Compound & Method & Remark & Result \\
\hline
Pbam Pb3O4(100) on P-62m CaAgP(10-10) & ML-r2SCAN+rVV10 with HSE06 band edges & - & VBO (Pb3O4 − CaAgP) -1.85 eV \\
tetragonal CuInS2(101)/orthorhombic Cu2CdSiS4(110) stack & ML-r2SCAN+rVV10 with HSE06 band edges & - & VBO (CuInS2 − Cu2CdSiS4) 0.13 eV \\
tetragonal Ag2BaGeS4(100)/monoclinic Gd3BiO3(001) stack & ML-r2SCAN+rVV10 with HSE06 band edges & 4f levels left out & VBO (Ag2BaGeS4 − Gd3BiO3) -1.49 eV \\
SiC(110) [F-43m]/cubic ZnS(100) stack & ML-r2SCAN+rVV10 with HSE06 band edges & - & VBO (SiC − ZnS) 0.51 eV \\
cubic SiC2N4(111)/tetragonal CaGeN2(001) stack & ML-r2SCAN+rVV10 with HSE06 band edges & - & VBO (SiC2N4 − CaGeN2) -1.30 eV \\
hexagonal MoSe2(0001)/trigonal CaCd2As2(0001) stack, fit 2 & ML-r2SCAN+rVV10 with HSE06 band edges & - & VBO (MoSe2 − CaCd2As2) -1.03 eV \\
P42/nmc Zn3P2(100) on F-43m CdTe(110) & ML-r2SCAN+rVV10 with HSE06 band edges & - & VBO (Zn3P2 − CdTe) 0.58 eV \\
orthorhombic DyCl3(001)/cubic Si(111) stack & ML-r2SCAN+rVV10 with HSE06 band edges & 4f levels left out & VBO (DyCl3 − Si) -3.29 eV \\
R-3c Ga2O3(10-11) on F-43m DyNiSb(110) & ML-r2SCAN+rVV10 with HSE06 band edges & 4f levels left out & VBO (Ga2O3 − DyNiSb) -3.93 eV \\
cubic Gd2O3(110)/cubic Li2Se(110) stack & ML-r2SCAN+rVV10 with HSE06 band edges & 4f levels left out & VBO (Gd2O3 − Li2Se) -1.69 eV \\
cubic CsH(111)/orthorhombic Ag3PS4(010) stack & ML-r2SCAN+rVV10 with HSE06 band edges & - & VBO (CsH − Ag3PS4) 1.86 eV \\
cubic Na2S(111)/monoclinic Ca3WO6(10-1) stack & ML-r2SCAN+rVV10 with HSE06 band edges & - & VBO (Na2S − Ca3WO6) 1.21 eV \\
cubic CdSe(110)/monoclinic TaON(100) stack & ML-r2SCAN+rVV10 with HSE06 band edges & - & VBO (CdSe − TaON) 1.43 eV \\
cubic SrO(100)/rhombohedral NiTiO3(10-11) stack & ML-r2SCAN+rVV10 with HSE06 band edges & - & VBO (SrO − NiTiO3) 0.70 eV \\
cubic Ge(110)/hexagonal MoSe2(0001) stack & ML-r2SCAN+rVV10 with HSE06 band edges & - & VBO (Ge − MoSe2) 0.68 eV \\
hexagonal MgMoN2(10-12)/cubic CsCl(110) stack, fit 2 & ML-r2SCAN+rVV10 with HSE06 band edges & - & VBO (MgMoN2 − CsCl) 3.89 eV \\
orthorhombic LaGaO3(001)/cubic GaAs(110) stack & ML-r2SCAN+rVV10 with HSE06 band edges & - & VBO (LaGaO3 − GaAs) -3.66 eV \\
cubic TlCl(110)/cubic KF(100) stack & ML-r2SCAN+rVV10 with HSE06 band edges & - & VBO (TlCl − KF) 2.98 eV \\
cubic YN(100)/monoclinic Ba2ZnO3(001) stack, fit 3 & ML-r2SCAN+rVV10 with HSE06 band edges & - & VBO (YN − Ba2ZnO3) 2.20 eV \\
orthorhombic MgTi2O5(001)/rhombohedral CdCN2(11-20) stack & ML-r2SCAN+rVV10 with HSE06 band edges & - & VBO (MgTi2O5 − CdCN2) -1.52 eV \\
Fm-3m ScN(100) on I-42d AgAlS2(101), fit 2 & ML-r2SCAN+rVV10 with HSE06 band edges & - & VBO (ScN − AgAlS2) 0.84 eV \\
cubic CdSe(110)/cubic GeTe(110) stack, fit 2 & ML-r2SCAN+rVV10 with HSE06 band edges & - & VBO (CdSe − GeTe) -1.49 eV \\
F-43m GaAs(100) on Pnma YF3(010) & ML-r2SCAN+rVV10 with HSE06 band edges & - & VBO (GaAs − YF3) 6.53 eV \\
orthorhombic RuGa2(111)/cubic Ca3BiN(110) stack & ML-r2SCAN+rVV10 with HSE06 band edges & - & VBO (RuGa2 − Ca3BiN) 0.33 eV \\